Estimates for ideal, clean interfaces

* I4/mcm V5Si3(110) on R-3m RbTbSe2(10-14): surrogate r2SCAN+rVV10 (remark: this method failed a lab check: work of separation) work per unit area to separate the interface into two free surfaces 1.3 J/m^2
* SrSiO₃(111̄) grown on K₂PtCl₄(201): surrogate r2SCAN+rVV10 work per unit area to separate the interface into two free surfaces 0.6 J/m^2